Estimates for ideal, clean interfaces

* ScNi2 (111) [Fd-3m] on a TiAl (001) [P4/mmm] substrate: ML-predicted r2SCAN+rVV10 work of separation 4.7 J/m^2